Rough figures, taken from calculations and perturbed at random

Crystal, Symmetry, System, Functional, Remark, Result
zinc-blende GaP, -, complex of Te in place of one P atom and the P vacancy, approximate HSE06, Te_P–v_P can rearrange into a lower defect, ε(+2/0) above the valence band maximum 0.78 eV
"hafnon, HfSiO4", -, N_O substitutional defect immediately neighbouring one P atom in place of a host Si atom, approximate HSE06, N_O–P_Si(-4) has rearranged away from the named sites; some electrons of N_O–P_Si(-4) may be the host's own; some electrons of P_Si(-3) may be the host's own, pair binding energy (N_O(-1) + P_Si(-3) → N_O–P_Si(-4)) -0.28 eV
rutile GeO2, -, As_Ge-F_O complex, approximate HSE06, -, binding energy (positive if they attract) (As_Ge(-1) + F_O(+1) → As_Ge–F_O(0)) 1.4 eV
bixbyite In2O3, Ia-3, vacant O site with the In monovacancy as its nearest neighbour, approximate HSE06, -, binding energy (Fermi level at the conduction band's bottom) 3.45 eV
4H-SiC, -, B_C-Si_C pair, approximate HSE06, -, binding energy (positive if they attract) (B_C(0) + Si_C(+1) → B_C–Si_C(+1)) 1.27 eV
beta-Ga2O3, -, Mg on Ga's site next to N on O's site, approximate HSE06, -, binding energy (positive if they attract) (Fermi level at mid-gap) -0.63 eV
α-Al2O3, -, complex of Zr on the Al sublattice and substitutional Ti on the Al site at nearest-neighbour separation, approximate HSE06, -, binding energy of the 0 complex 1.48 eV
h-BN, -, Mg_B-N_B pair, approximate HSE06, -, (0/-1) level measured from the valence band maximum 3.54 eV
ZnTe, F-43m, "Cl_Te with a neighbouring V_Te with charge +1, zinc-blende", approximate r2SCAN, -, long-range migration barrier (in all three dimensions) 1.56 eV
low quartz (SiO2), -, Al_Si-Li_i complex, approximate HSE06, -, binding energy (Fermi level at mid-gap) 1.29 eV
"Hf0.5Zr0.5O2 in hafnia's polar orthorhombic form, with Hf and Zr in alternate (001) planes", -, 1NN complex of the Mg-on-Hf substitution with the C_O substitutional defect, approximate HSE06, the host may rearrange around C_O–Mg_Hf(+4); C_O–Mg_Hf(+4) may not be converged, energy of the +4/+2 transition above the valence band top 2.69 eV
wurtzite GaN, P63mc, one Sn atom in place of a host Ga atom in the first coordination shell of P on the N sublattice, approximate HSE06, -, charge-neutral pair binding energy 0.26 eV
InGaZnO4, P2/m, "Al atom occupying a Zn site next to a missing In atom, an ordered alloy", approximate HSE06, Al_Zn–v_In can rearrange into a lower defect, equilibrium binding energy at the conduction band's bottom 1.04 eV
monoclinic HfO2, -, Mg_Hf-Ti_Hf pair, approximate HSE06, -, complex binding energy for total charge -2 0.11 eV
MgO, Fm-3m, B_Mg-H_i pair, approximate HSE06, -, "energy lowering upon pairing, B_Mg(+1) + H_i(-1) → B_Mg–H_i(0) 4.32 eV"
rutile TiO2, P42/mnm, F on O's site next to Mg on Ti's site, approximate HSE06, sensitive to the host's soft mode; the host may rearrange around F_O–Mg_Ti(+1), stabilization energy of the pair in F_O(+1) + Mg_Ti(0) → F_O–Mg_Ti(+1) 0.35 eV
zinc-blende SiGe, F-43m, "interstitial O atom next to the B-on-Si substitution, an ordered alloy", approximate HSE06, B_Si(-1) can rearrange into a lower defect, charge-conserving binding energy for B_Si(-1) + O_i(0) → B_Si–O_i(-1) 0.07 eV
w-AlN, -, S_N substitution next to a Sc atom occupying an Al site, approximate HSE06, -, binding energy with pair and constituents neutral 0.73 eV
diamond-cubic Ge, Fd-3m, nearest-neighbor pair of an O atom at an interstitial site and a N atom occupying a Ge site, approximate HSE06, -, binding energy (positive if they attract) (N_Ge(0) + O_i(0) → N_Ge–O_i(0)) 1 eV
InGaAs2, P-4m2, "interstitial Sn carrying total charge +2, ordered zinc-blende", approximate r2SCAN, "In r2SCAN a form with the displaced host atom further from the guest, or the host further rearranged, lies up to 0.1 eV below the lowest compact form", long-range migration barrier (within the (0 0 1) plane) 1 eV
rhombohedral LiTaO3, -, mobile interstitial S in charge state +2, approximate r2SCAN, -, rate-limiting migration barrier (in all three dimensions) 0.68 eV
bulk 2H-WSe2, -, B on interstitial sites carrying total charge +1, approximate HSE06, -, rate-limiting migration barrier (within the (0 0 1) plane) 1.18 eV
monoclinic ZrO2, -, Sr_Zr-Y_Zr pair, approximate HSE06, -, binding energy (positive if they attract) (Sr_Zr(-2) + Y_Zr(-1) → Sr_Zr–Y_Zr(-3)) -0.19 eV
hexagonal La2O3, P-3m1, single O vacancy directly beside a vacancy left by a missing O atom, approximate HSE06, -, complex binding energy for total charge -2 0.46 eV
rhombohedral LaAlO3, -, vacancy of La next to a vacancy of O, approximate HSE06, -, binding energy of the complex formed via v_La(-3) + v_O(0) → v_La–v_O(-3) 0.02 eV
wurtzite ZnO, P63mc, first-neighbour pair formed by the Na_Zn substitutional defect and a vacancy left by a missing Zn atom, approximate HSE06, the host may rearrange around Na_Zn–v_Zn(0), 0/-2 thermodynamic level (from VBM) 1.09 eV
orthorhombic Si2N2O, -, P on the Si site paired with P replacing a Si atom, approximate HSE06, some electrons of P_Si–P_Si(-4) may be the host's own; P_Si–P_Si(-4) may not be converged, (-2/-4) level measured from the valence band maximum 6.43 eV